Machine-learning estimates for materials that may not exist (not simulated directly):

* ScHf2Zn3 [I4/mcm]: ML-r²SCAN product of resistivity and electron mean free path along the most favourable axis 18 ×10⁻¹⁶ Ω m²
* Cl6 Re1 Tl2 [R-3]: ML-r2SCAN+rVV10 shifted to the HSE06 gap n∞ 2.1
* Sc5Ir4Ag [P4/mmm]: ML-r²SCAN interband imaginary permittivity ε″ at 1.25 eV 39
* Cr3 Ga1 V3 W1 [Cmm2]: ML-r²SCAN interband imaginary permittivity ε″ at 0.75 eV 48